Machine-learning estimates, not calculations

crystal  space group  system  method  remark  transition level above valence band (+7/+5) [eV]
α-Al₂O₃  R-3c  Si_O–Ge_Al complex  estimated HSE06  shallow levels aren't counted  0.85